# Predictions of a model fitted to DFT for possibly hypothetical materials

Calculations on orthorhombic Li$_{5}$CuSn$_{2}$SbTe$_{2}$S$_{3}$ (Pnma) (300 K) with ML-r2SCAN yield a constant-volume volumetric heat capacity ρc_v of 1.71 MJ/(m³ K).